At the ML-r2SCAN meta-GGA level, the (110) surface of VReGe4 [C2/m] shows a WF of 4.51 eV. According to ML-HSE06 + spin-orbit coupling, the Zn0.8125Mg0.1875S0.125Se0.875/Al0.5In0.5As interface on InAs0.1875P0.8125(001) (remark: this method failed a lab check) has a valence band discontinuity ΔE_v (positive if higher in Zn0.8125Mg0.1875S0.125Se0.875) of -0.69 eV.